Approximate values from a learned model for materials that may not exist (not calculations).

ML-DFT (r2SCAN) gives glassy Si0.333B0.386N0.281:H (43 at.% H, 1.845 g/cc) (remark: a learned potential made the glass) a DC dielectric constant of 6.69.
ML-DFT (r2SCAN) gives amorphous Al51Fe49 oxide (remark: a learned potential made the glass) a DC dielectric constant of 11.6.
ML-DFT (r2SCAN) predicts that glassy Ga0.48La0.25W0.22In0.05Ox (remark: a learned potential made the glass) has a DC dielectric constant of 14.4.
ML-DFT (r2SCAN) predicts that glassy Si-Al-O-N (cation ratio Si:Al = 89:11, N/(N+O) = 0.08) (remark: a learned potential made the glass) has a DC dielectric constant of 4.35.